| Compound | Space group | Method | Hyperbolic bandwidth [eV] |
|---|---|---|---|
| La3Cu2Ge3 | Cmcm | ML-r²SCAN | 0.00 |
| Th12Sc3P10 | P21/m | ML-r²SCAN | 0.00 |